Machine-learning estimates for possibly hypothetical materials (not calculations)

ML-r2SCAN with hybrid band edges run on amorphous Be0.5Zr0.5O0.91N0.39 on GaN (remark: a learned potential made the glass; this method failed a lab check) finished: electron tunneling barrier = 1.03 eV
ML-r2SCAN+rVV10 run on Ga2AsP(112) (P-4m2, no. 115) finished: γ_surf = 0.94 J m⁻²
ML-r²SCAN run on Y6Ir5 (P-31c), (0001) surface finished: γ_surf = 1.26 J m⁻²
ML-r2SCAN+rVV10 with HSE06 band edges run on Fm-3m Pt (100)/I4_1/amd TbPO4 (110) (remark: this method failed a lab check; 4f levels left out) finished: φ_Bn = 4.11 eV
ML-HSE06, on the structure from r2SCAN+rVV10 run on ZnCd2S3 (Cmc2_1, no. 36) finished: electronic contribution to the relative permittivity at the HSE06 level = 5.18
ML-r²SCAN run on AgZnSiO3(OH) (P212121) finished: valence-band hole effective mass = 5.2 m_0
ML-r2SCAN+rVV10 run on 1L WSSe (Se side down) supported on Ti3C2Cl2 finished: work of separation without relaxation = 0.29 J m⁻²
ML-r2SCAN+rVV10 with HSE06 band edges run on C2/c ZnSiO3 (100) with a R-3 ZnPdF6 (01-12) overlayer, lattice match 3 finished: valence band offset ΔE_v (positive if lower in the substrate) = -2.15 eV
ML-r²SCAN run on Hf6FeTe2 (P-62m), (10-10) surface finished: γ_surf = 1.23 J m⁻²
ML-r²SCAN run on C13H17N3O (Cc) finished: static k value = 3.79
ML-r²SCAN run on a-Ti-Si-O-N (cation ratio Ti:Si = 57:43, N/(N+O) = 0.49) (remark: a learned potential made the glass) finished: DC dielectric constant = 18.4
ML-r²SCAN run on Ga3Ni3Ir4Rh6 (P-62m) finished: heat of formation = -0.17 eV per atom
ML-r2SCAN+rVV10 run on InBaKO5 (Cm, no. 8) finished: K_0 = 53 GPa
ML-r²SCAN run on MoIn3O6 (R3, no. 146), calculated at 300 K finished: isotopically pure κ_ph = 12.1 W/m-K
ML-r²SCAN run on Zr12Sb13Te2O3(0001) (P3_121, no. 152) finished: γ_surf = 0.09 J m⁻²
ML-r²SCAN run on solid solution of palladium in aluminum at a temperature of 500 K finished: ΔG_seg at grain boundaries = -0.38 eV
ML-r2SCAN+rVV10 run on amorphous Ga75Mg14Zn6In5 oxide (remark: a learned potential made the glass) finished: Young's modulus of elasticity = 114 GPa
ML-r²SCAN run on Co2Ga5In10Mg7Ba (P6/mmm, no. 191) finished: predicted E_g = 0.00 eV
ML-r²SCAN run on Bi24ReGa16In7(010) (Pm, no. 6) finished: γ_surf = 0.36 J m⁻²
ML-r2SCAN+U run on ZrMn5Y4O15 (P1, no. 1) finished: average linear thermal expansion coefficient at 300 K = 8.5 ppm/°C
ML-r2SCAN+rVV10 with HSE06 band edges run on I4/mcm CoSn2(110) on R-3m Ge4As2Te7(0001) (remark: this method failed a lab check) finished: φ_Bn = 0.17 eV
an ML model of a dielectric-dependent hybrid + SOC run on LaScO3/AgNbO3 heterostructure grown on BaTiO3(001) (remark: this method failed a lab check) finished: valence band offset ΔE_v (positive if lower in the second layer) = -0.83 eV
ML-r2SCAN+rVV10 run on Cs8LiCo3H24Au4 (C2/c) finished: valence-band hole effective mass = 16.1 m_0
ML-r²SCAN run on CaSeO3 (P21) finished: high-frequency dielectric constant ε_∞ (r2SCAN) = 3.06